According to ML-DFT (r2SCAN), a-Hf82B14Ti4 (remark: a learned potential made the glass) has an E_form of 0.0 eV atom⁻¹.
At the ML-r2SCAN+D3 level, non-crystalline Se62Si21Ge17 (remark: a learned potential made the glass) shows an E_form of -0.3 eV atom⁻¹.
According to ML-r2SCAN+rVV10, the (10-12) facet of hexagonal K6Na3GaSb4 (potassium sodium gallium antimonide) [P63/mmc] (from the bulk band edges) has an ionization potential of 2.8 eV.
At the ML-DFT (r2SCAN) level, the Pd–Ga2AsP (110) interface shows an interfacial energy σ of -1.8 J/m².
At the ML-r2SCAN+rVV10 level, non-crystalline SiO2-GeO2-Y2O3-La2O3 (molar ratio 46.1:32.7:11.5:9.7) (remark: a learned potential made the glass) shows a Young's modulus of elasticity of 77 GPa.
At the ML-hybrid DFT (HSE06) level, trigonal Li2Al2Ta2O9 (lithium aluminum tantalum oxide) [P-3c1] shows a predicted E_gap of 5.6 eV.
At the ML-DFT (r2SCAN) level, hexagonal Ti-Rh-Al compound Ti6RhAl2 [P-62m] shows a shear modulus G of 62 GPa.
According to ML-BEEF-vdW, on RPBE's structures, the (100) surface of Ti4GeO5 [C2/m] has an E_ads(H) from BEEF-vdW of 0.0 eV.
At the ML-HSE06 + spin-orbit coupling level, the junction between InxGa1−xP (x = 0.9375) and GaAs, coherently strained to (001)-oriented In0.1875Al0.8125P (remark: this method failed a lab check) shows a conduction band step from In0.9375Ga0.0625P to GaAs of 0.2 eV.
According to ML-DFT (r2SCAN), the (001) facet of orthorhombic ZnSeO3 (zinc selenite) [Pnma] has an ionization potential of 6.8 eV.
At the ML-r2SCAN+rVV10 with HSE06 band edges level, rhombohedral Bi2O3 (0001) contacted by NbAs2 (001) (remark: this method failed a lab check) shows a φ_Bn of -0.2 eV.
At the ML-DFT (r2SCAN) level, the Hf2Ni–Ge (111) interface shows an interfacial energy σ of -0.1 J/m².
At the ML model of a learned potential level, non-crystalline Ta0.95Al0.05O2.24N0.14 shows a specific mass of 6.1 g/cm^3.
At the ML-r2SCAN with HSE06 band edges level, the S self-interstitial (S_i) in tetragonal CuScS2 (copper scandium sulfide) [I-42d] (at the chemical potential limit most favorable to the defect) (remark: further charges may be stable) shows an E_form (E_F at midgap) of 1.1 eV.
According to ML-DFT (r2SCAN), cubic Li-Pd-Ga compound LiPd6Ga [Fm-3m] has an intrinsic resistivity at 300 K of 26 uOhm cm.
At the ML-DFT (r2SCAN) level, the (110) facet of orthorhombic KZn2AlO4 (potassium zinc aluminum oxide) [Pmn21] shows an ionization potential of 4.6 eV.
At the ML-DFT (r2SCAN) level, monoclinic Pd6AuSb (palladium gold antimonide) [C2/m] shows a bulk modulus K of 168 GPa.
According to ML-DFT (r2SCAN), orthorhombic Sc3O7F2 [Pnma] has a predicted E_gap of 1.7 eV.
At the ML-DFT (r2SCAN) level, the (2-1-14) facet of trigonal Ti6N (titanium nitride) [P-31c] shows a WF of 3.9 eV.
According to ML-r2SCAN+rVV10, Hf7Ag5 [C2/m] has a shear modulus G of 47 GPa.
At the ML-DFT (r2SCAN) level, Ni and Zn on each other's sites in trigonal Mg-Zn-Ni-Au compound MgZn3NiAu [P-3m1] (charge: 0) shows a defect formation energy E_form of a closely spaced antisite pair of 0.3 eV.
According to ML-r2SCAN+rVV10 with HSE06 band edges, Cu (111) bonded to MoO3 (100) (molybdite type) has a φ_Bn of 0.4 eV.
According to ML-DFT (r2SCAN), non-crystalline SiO2-Sc2O3 (molar ratio 87.6:12.4) (remark: a learned potential made the glass) has an E_form of -3.0 eV atom⁻¹.
At the ML-r2SCAN+rVV10 level, RbZnPuSe3 [Cmcm] shows an isotropic average of the lattice thermal conductivity tensor at room temperature without isotopic disorder (phonon Boltzmann equation, r2SCAN meta-GGA) of 1.5 W/(m·K).